Machine-learning estimates, not calculations

Formula; Functional; Remark; Interface separation energy [J m-2]
orthorhombic TaNi3(001)/orthorhombic ZnGeN2(100) interface; surrogate r2SCAN+rVV10; this method failed a lab check: work of separation; 2.98